formula; symmetry; case; functional; remark; result
LiMg2SbP; Cm, No. 8; -; ML-r²SCAN; -; predicted E_g 0.00 eV
amorphous Se0.76Ge0.13Ga0.11; -; -; ML-r2SCAN+D3; a learned potential made the glass; ΔE_form -0.20 eV atom⁻¹
V3Th4N8; I4/mmm, No. 139; -; ML-PBEsol; -; G 125 GPa
Ga2SeO5; Immm, No. 71; -; ML-r2SCAN, quasi-harmonic to first order; -; average linear CTE at 300 K (r2SCAN) 10.6 ppm/K
FeSb4P4OsRu; P-1, No. 2; -; ML-r²SCAN; -; average lattice thermal conductivity κ_L at 300 K without isotope scattering (Boltzmann transport equation, r2SCAN) 16.7 W/m·K
InP0.875As0.125/Al0.5In0.5As grown on AlSb(001); -; -; ML-HSE06 with spin–orbit coupling; this method failed a lab check; valence band step from the second layer to the first layer -0.09 eV
LaNi2Si2; Cmcm, No. 63; neutral vacancy on the lanthanum sublattice, La-rich; ML-r²SCAN; -; E_form 4.64 eV
Mg2GeTe4; Pnma; Ge migration by the interstitial mechanism, charge: 2, path: the easiest; ML-HSE06 on a learned potential's paths; -; migration barrier 0.70 eV
Sc8V7WO32; P1, No. 1; -; ML-r²SCAN; -; predicted E_g 0.39 eV
CuNb2(P2O7)3; P21/c, No. 14; neutral vacancy on the phosphorus sublattice, P-rich; ML-r²SCAN; -; E_form 10.81 eV
non-crystalline B₀.₅₈Si₀.₃₈P₀.₀₄Ox; -; -; ML-r²SCAN; a learned potential made the glass; low-frequency dielectric constant 3.64
Ta3Mn6SbO16; P2/c, No. 13; -; ML-HSE06; -; predicted E_g 3.38 eV
Sr3Co2WO9; C2/m; -; ML-r2SCAN+U and HSE06; -; static relative permittivity 37.5
SnCd2S3; Cmc21; (110) surface, from the bulk band edges; ML-r2SCAN+rVV10; -; E_vac − E_VBM 5.61 eV
LaKSnS4; P21, No. 4; -; ML-r2SCAN and r2SCAN+rVV10; -; static relative permittivity 10.8
SrY2S4; Pnma, No. 62; lanthanum incorporated on the strontium sublattice, in the growth that favours it most; ML-r2SCAN with HSE06 band edges; further charges may be stable; formation energy (E_F = E_g/2) -1.11 eV
RuSi; Pnma, No. 62; -; ML-r2SCAN+U; without LO-TO splitting; highest Γ-point phonon frequency 432 cm-1
amorphous Hf0.85Al0.09Zr0.06O1.96; -; -; ML-r²SCAN; a learned potential made the glass; low-frequency dielectric constant 18.7
C10H6I2; Cc, No. 9; -; ML-HSE06; -; predicted E_g 3.25 eV
Na5B6N6; P-31m, No. 162; -; ML-r²SCAN; -; G 36.3 GPa
Ga0.75In0.25N/Ga0.6875Al0.3125N grown on AlN(0001); -; -; ML-HSE06 with spin–orbit coupling; this method failed a lab check; conduction band step from the first layer to the second layer 1.11 eV
KSr4GdYSc(BO3)6; P1, No. 1; -; ML-r²SCAN; -; G 42.2 GPa
Sc4Co3In; P4/mmm, No. 123; -; ML-r²SCAN; -; K_0 91 GPa
film of TaC on CdZnTe2(001); -; -; ML-r²SCAN; -; interfacial energy per unit area (γ_int) 1.32 J/m²
amorphous Ti0.73Sn0.2Hf0.07Ox; -; -; ML-r2SCAN+rVV10; a learned potential made the glass; density ρ 4.96 g/cm^3
BiUO3; R3c; neutral O vacancy, O-rich; ML-r²SCAN; -; E_form 4.70 eV
amorphous Ta54Sc46 oxide; -; -; ML-r2SCAN+rVV10; a learned potential made the glass; per-atom formation energy -3.37 eV atom⁻¹
BiCuP2Te6; R-3; (01-12) surface; ML-r2SCAN+rVV10; -; E_vac − E_VBM 5.16 eV
film of Mo2C on Si(111); -; -; ML-r2SCAN with HSE06 band edges; this method failed a lab check; Schottky barrier to the conduction band 0.47 eV
Zn2Si2SbAs3; C2, No. 5; lithium incorporated on the zinc sublattice; ML-r2SCAN with HSE06 band edges; further charges may be stable; E(0/−) - E_VBM 0.02 eV
C8H6BrGaS2; P21; -; ML-HSE06; -; predicted E_g 3.71 eV
Na2Cu; Fm-3m, No. 225; -; ML-r²SCAN; -; bulk resistivity at room temperature 17.4 uOhm cm